Estimates, from a fitted model

compound | ML-estimated Debye temperature Θ_D [K]
YPt2Ge2C = 263
SrSb3 = 184
Sr2NiO3 = 437
V0.9Nb0.1 = 357
ZrSi4Ru6 = 436
Ta2O = 373
cubic LaMo4P12 (Im-3) = 531
AgCr5O8 = 496